Machine-learning estimates, not calculations

AuSn₄ (010) (Ccce) on top of LaSb (100) (Fm3̄m) / estimated r2SCAN+rVV10 / work of separation per unit area 1 J/m2
HfO₂ (111) (Fm3̄m) on top of Ba₂HfS₄ (101) (I4/mmm) / estimated r2SCAN+rVV10 / work of separation per unit area 0.6 J/m2
Be (0001)/ThO₂ (110) interface / estimated r2SCAN+rVV10 (remark: this method failed a lab check: a work of adhesion's change between two substrates) / interface separation energy 1 J/m2
WSi₂ (001) (I4/mmm) on top of LaMg₂ (111) (Fd3̄m) / estimated r2SCAN+rVV10 / work of separation per unit area 3.2 J/m2
Pb (001)/N-ended MoN (112̄0) interface / estimated r2SCAN+rVV10 (remark: this method has passed no lab check, and failed one on pairs that react) / interface separation energy 0.7 J/m2
Pnma SrZrO3(101) on Fm-3m CaSe(100) / estimated r2SCAN+rVV10 / work of separation per unit area 1.4 J/m2
ZnPtF₆ (123̄2) (R3̄) on top of Al₂O₃ (0001) (R3̄c) / estimated r2SCAN+rVV10 / work of separation per unit area 0.9 J/m2
Al (111) (Fm3̄m) on top of ScSe (100) (Fm3̄m) / estimated r2SCAN+rVV10 / work of separation per unit area 1.1 J/m2
V₃Si (110) (Pm3̄n) on top of CoSi₂ (110) (Fm3̄m) / estimated r2SCAN+rVV10 / work of separation per unit area 4.5 J/m2
CuSbS₂ (001) (Pnma) on top of PbF₂ (111) (Fm3̄m) / estimated r2SCAN+rVV10 / work of separation per unit area 0.4 J/m2
YNi₂ (100) (Fd3̄m) on top of VNi₃ (001) (I4/mmm) / estimated r2SCAN+rVV10 / work of separation per unit area 4.5 J/m2
CoGe (110) (C2/m) on top of Ti₉Se₂ (010) (Pbam) / estimated r2SCAN+rVV10 / work of separation per unit area 2.8 J/m2
Ta (100) (Im3̄m) on top of Pt₂Si₃ (101̄0) (P6₃/mmc) / estimated r2SCAN+rVV10 / work of separation per unit area 4.2 J/m2
P63/mmc Nb4AlC3(0001) on I-4 ZnGa2Se4(001) / estimated r2SCAN+rVV10 (remark: this method failed a lab check: work of separation) / work of separation per unit area 3.2 J/m2
Mg (0001) (P6₃/mmc) on top of K₃AuO (110) (Pm3̄m) / estimated r2SCAN+rVV10 (remark: this method failed a lab check: work of separation) / work of separation per unit area 0.3 J/m2
VFeSb (100) (F4̄3m) on top of Ba₂MgWO₆ (100) (Fm3̄m) / estimated r2SCAN+rVV10 / work of separation per unit area 2 J/m2